Estimated by a model fitted to DFT

film of TmTl(100) on ZrW2(100)
functional: ML-estimated r²SCAN+rVV10
work of interfacial separation: 3.63 J m-2

film of NiAl(110) on Ga(111)
functional: ML-estimated r²SCAN+rVV10
work of interfacial separation: 2.17 J m-2

P-31m Ta2N(11-2-1) on Pm-3m VIr3(111)
functional: ML-estimated r²SCAN+rVV10
work of interfacial separation: 4.94 J m-2

film of cubic SrZrO3(110) on Ba3Nb2O8(01-12)
functional: ML-estimated r²SCAN+rVV10
work of interfacial separation: 1.24 J m-2